Predictions of a model fitted to DFT for known or invented materials (not simulated directly)

Ca2O4Zr (Cmce, No. 64), O vacancy diffusion, ion charge: -2, path: the easiest / ML-HSE06 on a learned potential's paths / diffusion energy barrier: 0.7 eV
Ac2La4O21Zr6 (Pbcn, No. 60), Ac vacancy diffusion, ion charge: 3, path: the easiest / ML-HSE06 on a learned potential's paths / diffusion energy barrier: 2.9 eV